Estimates, from a fitted model

# ML-estimated fundamental band gap [electronvolts]; ML-estimated static dielectric constant; ML-estimated room-temperature thermal conductivity [W/(m K)]; ML-estimated Debye temperature Θ_D [K]
Rb2Hf3In3Sb5O22, 3.79 14 2.17 349
Si5O(VO4)6 [R-3], 2.81 7.9 5.7 503
NaCu3PS4 [P-43m], 2.54 9 1.01 290
Sr4P2Se6O21 [Fdd2], 4.79 9 1.26 314
Nd7Se6Cl9, 2.63 15 1.31 249
C2Tl0.01K4.99O2N, 2.98 7.8 1.42 247
Cs2MgSn3Se7.84S0.16, 1.94 10 0.52 150
BeCr2S4, 1.53 10 4.92 440
Zn0.5Cd2.5O4, 2.19 12 3.40 318
Sr2Co2N3, 0.47 15 3.77 342
Ba5Zr2B3As3O21, 4.92 11 1.71 394
BaZrS0.5Se2.5, 1.33 57 0.92 229
La3Mn3AlP4O7, 1.00 19 2.73 364
SnS1.3Se0.7 [P-3m1], 1.74 14 3.87 207
TbBrO [P4/nmm], 5.28 13 3.08 241
MnGe0.75Si0.25N2, 2.86 12 8.8 571